Neither calculated nor measured, every value below is a machine-learned model's estimate of what the named method would find. Some random noise has been added.

The short answer is that the ML-predicted HSE06 defect-pair binding energy (all species neutral, positive for attraction) for a complex of one Al atom in an interstitial position and the Li_Y substitutional defect at nearest-neighbour separation in Y2O3 (Ia-3) is 7.6 eV.
For the nearest-neighbour pair of substitutional F on the S site and the Sn_Mo substitutional defect in monolayer MoS2, the binding energy (separated minus paired, all defects neutral) expected from ML-predicted HSE06 is 2.26 eV.
Checked the ML-predicted HSE06 binding energy for the Cl interstitial paired with the Mn_i defect at nearest-neighbour distance in Sc2O3 (Ia-3) (remark: all defects neutral) and got about 4.1 eV.
For Fe substituting for Hf in the first coordination shell of the Sc interstitial in polar orthorhombic HfO2, the binding energy (energy released when two neutral defects form a neutral pair) expected from ML-predicted HSE06 is 7.6 eV.
In the case of Si occupying one W site in the first coordination shell of Zn at an interstitial site in WS2 (P63/mmc), the neutral binding energy (referenced to the two isolated neutral defects, positive if pairing is favoured) from ML-predicted HSE06 is about 2.05 eV.
We report the ML-predicted HSE06 pair binding energy (energy of the isolated neutral defects minus that of the neutral pair) for the first-neighbour pair formed by the Ti_i defect and an interstitial Zn atom in rutile TiO2 as -1.16 eV.
Checked the ML-predicted HSE06 binding energy (drop in energy from two distant neutral defects to one neutral pair) for interstitial C paired with interstitial vanadium at nearest-neighbour distance in bulk 2H-MoS2 and got 0.9 eV.
ML-predicted HSE06 neutral complex binding energy for a pair of adjacent defects in SrTiO3 comprising Al occupying one Sr site and Ni substituting for Ti: about 3.2 eV.
At the ML-predicted HSE06 level, the binding energy (cost of moving the two defects far apart, all species neutral) for a pair of adjacent defects in GaAs comprising one Zr atom in an interstitial position and a single Br atom replacing As is 0.7 eV.
ML-predicted HSE06 predicts the pair binding strength (energy by which the neutral pair lies below its separate neutral constituents) for quartz-type GeO2 containing the Bi_O substitutional defect and the Ag-on-Ge substitution as nearest neighbours to be 5.3 eV.
ML-predicted HSE06 predicts the binding energy (cost of moving the two defects far apart, all species neutral) for a single Mo adatom in the first coordination shell of a single Ta atom replacing Mo in monolayer MoS2 to be about 1.8 eV.
Method: ML-predicted HSE06; property: binding energy (separated minus paired, all defects neutral); structure: the 1NN complex of one N atom in place of a host C atom with Cd at a site normally held by Si in 4H-SiC; value: 3.5 eV.
ML-predicted HSE06 predicts the pairwise binding energy for Ni on the Zn sublattice and In occupying one Zn site in adjacent positions in the ZnO (P63mc) lattice (remark: all defects neutral) to be 0.8 eV.
As for the nearest-neighbour configuration of Mg occupying one Ce site and the W interstitial in CeO2, the binding energy (cost of moving the two defects far apart, all species neutral) with ML-predicted HSE06 comes out at 4.1 eV.
Our ML-predicted HSE06 estimate of the neutral-pair binding energy for the first-neighbour pair formed by the Fe_Hf substitutional defect and the O monovacancy in polar orthorhombic HfO2 is about 4.4 eV.
